{"formula": "trigonal GeO2 (10-10)/trigonal GeO2 (01-11) heterojunction, lattice match 2", "xc": "ML-r2SCAN+rVV10 with HSE06 band edges", "valence band step from the substrate to the film [eV]": 0.03}
{"formula": "trigonal AgScSe2 (0001)/cubic Ge (111) heterojunction, lattice match 2", "xc": "ML-r2SCAN+rVV10 with HSE06 band edges", "valence band step from Ge to AgScSe2 [eV]": -0.47}
{"formula": "trigonal MgO2H2 (0001)/orthorhombic RbO (011) heterojunction", "xc": "ML-r2SCAN+rVV10 with HSE06 band edges", "valence band step from RbO to MgO2H2 [eV]": -3.20}
{"formula": "cubic SrTiO3 (100)/cubic AlP (110) heterojunction, lattice match 3", "xc": "ML-r2SCAN+rVV10 with HSE06 band edges", "valence band step from AlP to SrTiO3 [eV]": -2.19}
{"formula": "orthorhombic TaVO5 (010)/rhombohedral Al4C3 (0001) heterojunction", "xc": "ML-r2SCAN+rVV10 with HSE06 band edges", "valence band step from Al4C3 to TaVO5 [eV]": -3.09}
{"formula": "R-3m SrZrN2(10-14) on F-43m GaAs(110)", "xc": "ML-r2SCAN+rVV10 with HSE06 band edges", "valence band step from GaAs to SrZrN2 [eV]": -0.40}
{"formula": "tetragonal CaHI (001)/rhombohedral B (11-20) heterojunction", "xc": "ML-r2SCAN+rVV10 with HSE06 band edges", "valence band step from B to CaHI [eV]": -3.03}
{"formula": "cubic RbF (100)/SiO2 (001) (I-42d) heterojunction", "xc": "ML-r2SCAN+rVV10 with HSE06 band edges", "valence band step from SiO2 to RbF [eV]": 1.81}
{"formula": "cubic InP (110)/orthorhombic Sc2Se3 (001) heterojunction", "xc": "ML-r2SCAN+rVV10 with HSE06 band edges", "valence band step from Sc2Se3 to InP [eV]": 0.06}
{"formula": "hexagonal GaN (10-10)/rhombohedral BiFeO3 (11-20) heterojunction", "xc": "ML-r2SCAN+rVV10 with HSE06 band edges", "valence band step from BiFeO3 to GaN [eV]": 0.48}
{"formula": "rhombohedral Ga7Te10 (01-12)/trigonal Li2CeN2 (0001) heterojunction", "xc": "ML-r2SCAN+rVV10 with HSE06 band edges", "valence band step from Li2CeN2 to Ga7Te10 [eV]": 0.14}
{"formula": "orthorhombic YAlO3 (110)/rhombohedral Cr2O3 (01-12) heterojunction", "xc": "ML-r2SCAN+rVV10 with HSE06 band edges", "valence band step from Cr2O3 to YAlO3 [eV]": -1.41}
{"formula": "cubic TiNiSn (110)/orthorhombic BaZnOS (010) heterojunction, lattice match 2", "xc": "ML-r2SCAN+rVV10 with HSE06 band edges", "valence band step from BaZnOS to TiNiSn [eV]": 2.11}
{"formula": "monoclinic ZrSe3 (001)/orthorhombic Ca3AsN (100) heterojunction", "xc": "ML-r2SCAN+rVV10 with HSE06 band edges", "valence band step from Ca3AsN to ZrSe3 [eV]": -0.62}
{"formula": "orthorhombic CaTiO3 (100)/hexagonal AgAlO2 (11-20) heterojunction", "xc": "ML-r2SCAN+rVV10 with HSE06 band edges", "valence band step from AgAlO2 to CaTiO3 [eV]": -1.34}
{"formula": "rhombohedral Ga2O3 (0001)/cubic Na2S (111) heterojunction", "xc": "ML-r2SCAN+rVV10 with HSE06 band edges", "valence band step from Na2S to Ga2O3 [eV]": -0.89}